Q: What does ML-DFT-r2SCAN give for Nb2Zn2Ga (C2/m, monoclinic)?
A: The lowest plasmon is 17.3 eV.

Q: What does ML-DFT-r2SCAN give for La4MgS8(10-1) (P-1, triclinic) (from the bulk band edges)?
A: The electron affinity is 3.62 eV.

Q: What does ML-DFT-r2SCAN give for AgBiF4 (P4/mmm, tetragonal)?
A: The elastic constant (C12) is 72 GPa.

Task: estimate the ML-DFT-r2SCAN result for Ba3La4O9 (R3, rhombohedral).
Answer: ionic permittivity 26.1

Q: What does ML-r²SCAN+rVV10 give for C9H25NOTiGe2 (P-1, triclinic)?
A: The estimated least direct gap with spin-orbit coupling is 2.99 eV.

Q: What does ML-DFT-r2SCAN give for Ca5Ag4Ge (P4/mmm, tetragonal)?
A: The transverse sound speed is 2.02 km/s.

Q: What does ML-DFT-r2SCAN give for CsBaAlTeO6 (F-43m)?
A: The cohesive energy is 4.73 eV/atom.

Task: estimate the ML-DFT-r2SCAN result for Mg2CoPt9 (P4/mmm, tetragonal).
Answer: resistivity times mean free path along worst axis 13.0 ×10⁻¹⁶ Ω m²